Rough figures, taken from calculations and perturbed at random

With approximate HSE06, we obtain for Y substituting for Ca as a nearest neighbour of the Na-on-Ca substitution in fluorite CaF2 a stabilization energy of the pair in Na_Ca(0) + Y_Ca(+1) → Na_Ca–Y_Ca(+1) of 0.29 eV. With approximate HSE06, we obtain for the H_i-H_i complex in cuprite Cu2O (remark: the host may rearrange around H_i–H_i(-2); the host may rearrange around H_i(-1)) a pair binding energy (H_i(-1) + H_i(-1) → H_i–H_i(-2)) of 0.91 eV. With approximate HSE06, we obtain for the 1NN complex of a single O vacancy with the La monovacancy in rhombohedral LaAlO3 (R-3c) a binding energy of the pair in charge state 0 of 0.94 eV. Calculations on the Si_In-V_O complex in bixbyite In2O3 with approximate HSE06 yield a binding energy (positive if they attract) (between neutral defects) of 0.26 eV. With approximate HSE06, we obtain for iron in place of one gallium atom beside chlorine substituting for oxygen in beta-Ga2O3 a binding energy of the 0 complex of 0.59 eV. Calculations on the first-neighbour pair formed by substitutional Sc on the Zr site and Ta substituting for Zr in monoclinic ZrO2 with approximate HSE06 (remark: the host may rearrange around Sc_Zr(+1)) yield a complex binding energy for total charge +2 of -0.31 eV. Calculations on a complex of magnesium in place of one gallium atom and a F_i interstitial in wurtzite GaN with approximate HSE06 (remark: Mg_Ga–F_i can rearrange into a lower defect; F_i can rearrange into a lower defect) yield a pair binding energy (Mg_Ga(-1) + F_i(0) → Mg_Ga–F_i(-1)) of 0.45 eV. Calculations on a nitrogen atom occupying an oxygen site paired with strontium in place of one hafnium atom in monoclinic HfO2 with approximate HSE06 (remark: N_O–Sr_Hf(0) has rearranged away from the named sites; the host may rearrange around N_O–Sr_Hf(0); the host may rearrange around Sr_Hf(0)) yield a binding energy (positive if they attract) (between neutral defects) of 2.67 eV. With approximate HSE06, we obtain for a nearest-neighbor pair of an extra, interstitial H atom and the P vacancy in zinc-blende GaP (remark: v_P–H_i can rearrange into a lower defect; v_P can rearrange into a lower defect) a binding energy for v_P(0) + H_i(-1) → v_P–H_i(-1) of 1.94 eV. Calculations on the V_C defect and a single Sn atom replacing C side by side in diamond with approximate HSE06 yield a binding energy of the neutral pair of 9.49 eV. With approximate HSE06, we obtain for the V_As-V_Ga pair in zinc-blende GaAs (remark: v_As can rearrange into a lower defect; v_Ga can rearrange into a lower defect) an energy lowering upon pairing, v_As(+1) + v_Ga(-3) → v_As–v_Ga(-2) of 2.33 eV. With approximate HSE06, we obtain for a complex of carbon on the oxygen site and strontium on the hafnium site in HfZrO4 (Pc) (an ordered alloy) an energy lowering upon pairing, C_O(-1) + Sr_Hf(-2) → C_O–Sr_Hf(-3) of 0.04 eV. With approximate HSE06, we obtain for substitutional Al on the Si sublattice paired with N in place of one O atom in zircon, ZrSiO4 (remark: Al_Si–N_O(+6) has rearranged away from the named sites; Al_Si–N_O(+6) may not be converged; N_O(+5) can rearrange into a lower defect; N_O(+5) may not be converged; the host may rearrange around N_O(+5)) a Fermi-level-dependent binding energy at the valence band's top of 5.32 eV. With approximate HSE06, we obtain for Ge substituting for Si in the first coordination shell of an interstitial Ni atom in diamond cubic Si (Fd-3m) (remark: Ge_Si–Ni_i(0) is lower with its parts further apart) a binding energy (positive if they attract) (Ge_Si(0) + Ni_i(0) → Ge_Si–Ni_i(0)) of -0.32 eV. With approximate HSE06, we obtain for a single Y atom replacing Hf and P substituting for Si on neighbouring sites in hafnon, HfSiO4 (remark: some electrons of P_Si–Y_Hf(-4) may be the host's own; P_Si–Y_Hf(-4) may not be converged; some electrons of P_Si(-3) may be the host's own) a fixed-charge binding energy (q = -4) of -0.56 eV. With approximate HSE06, we obtain for the 1NN complex of the Mg_Si substitutional defect with B occupying one Si site in beta-Si3N4 (P63/m) an energy gain upon B_Si(-1) + Mg_Si(-2) → B_Si–Mg_Si(-3) of -1.09 eV. Calculations on Sc on Si's site next to interstitial C in 4H-SiC with approximate HSE06 yield a fixed-charge binding energy (q = -1) of 0.77 eV. With approximate HSE06, we obtain for the Mg_Al-V_Al pair in theta-Al2O3 (C2/m) (remark: Mg_Al–v_Al(+2) can rearrange into a lower defect; the host may rearrange around Mg_Al–v_Al(+2); Mg_Al–v_Al can rearrange into a lower defect; v_Al(+2) can rearrange into a lower defect; the host may rearrange around v_Al(+2)) a pair binding energy for a Fermi level at the valence band's top of 0.73 eV. Calculations on O on N's site next to S on N's site in wurtzite AlN with approximate HSE06 yield a binding energy with the Fermi level at mid-gap of -0.64 eV. With approximate HSE06, we obtain for the V_S-H_i complex in zinc-blende ZnS a pair binding energy (v_S(0) + H_i(+1) → v_S–H_i(+1)) of 2.29 eV. Calculations on Mg substituting for Si and a vacant O site on neighbouring sites in α-quartz SiO2 (P3221) with approximate HSE06 (remark: the host may rearrange around Mg_Si(0)) yield a binding energy of the 0 complex of 5.37 eV. Calculations on the N_O substitutional defect as a nearest neighbour of interstitial H in bixbyite Sc2O3 with approximate HSE06 (remark: N_O–H_i(+5) may not be converged) yield a binding energy of the pair in charge state +5 of -0.95 eV. With approximate HSE06, we obtain for the first-neighbour pair formed by an empty Ge lattice site and Sn substituting for Ge in zinc-blende SiGe (F-43m) (an ordered alloy) (remark: Sn_Ge–v_Ge(-2) can rearrange into a lower defect; Sn_Ge(0) can rearrange into a lower defect; v_Ge(-2) can rearrange into a lower defect) a binding energy associated with Sn_Ge(0) + v_Ge(-2) → Sn_Ge–v_Ge(-2) of 0 eV. Calculations on the P_Te substitutional defect next to Cl occupying one Te site in cubic CdTe with approximate HSE06 (remark: the host may rearrange around Cl_Te–P_Te(+2); the host may rearrange around P_Te(+1)) yield a binding energy (positive if they attract) (Cl_Te(+1) + P_Te(+1) → Cl_Te–P_Te(+2)) of 0.2 eV. Calculations on the nearest-neighbour pair of Nb occupying one Sn site and a vacancy left by a missing O atom in rutile SnO2 with approximate HSE06 yield a binding energy of the complex formed via Nb_Sn(+1) + v_O(+2) → Nb_Sn–v_O(+3) of -0.68 eV.